Surrogate-model predictions

Q: What does ML-estimated r2SCAN+rVV10 give for a Ni₃Ge(100)/LaNi₂(100) junction?
A: The work of separation is 4.21 J m-2.

Q: What does ML-estimated r2SCAN+rVV10 give for a Pd(100)/YPd₃(100) junction?
A: The work of separation is 3.82 J m-2.

Task: estimate the ML-estimated r2SCAN+rVV10 result for a Ga₄GeO₈(001)/AlSb(110) junction.
Answer: work of separation 1.93 J m-2

Task: estimate the ML-estimated r2SCAN+rVV10 result for a Nb₃S₄(101̄0)/TaNi₃(010) junction.
Answer: work of separation 2.6 J m-2

Task: estimate the ML-estimated r2SCAN+rVV10 result for a VB₂(101̄2)/Li₂PdO₂(011) junction (remark: this method failed a lab check: work of separation).
Answer: work of separation 2.07 J m-2

Q: What does ML-estimated r2SCAN+rVV10 give for Nb(110) on Ti-terminated Ti₃AlC₂(0001) (remark: this method has passed no lab check, and failed one on pairs that react)?
A: The work of separation is 4.43 J m-2.

Task: estimate the ML-estimated r2SCAN+rVV10 result for an Au₂O₃(010)/Nb₂O₅(100) junction.
Answer: work of separation 1.48 J m-2

Q: What does ML-estimated r2SCAN+rVV10 give for a Ni₃S₂(101̄1)/GaP(110) junction (remark: this method failed a lab check: work of separation)?
A: The work of separation is 0.81 J m-2.